Values estimated by a neural network for materials that may not exist (not calculations):

crystal; theory; remark; W_sep [J/m²]
TiSi2(111) (Fddd)/cubic CdTe(100) stack; ML-r2SCAN+rVV10; this method failed a lab check; 0.76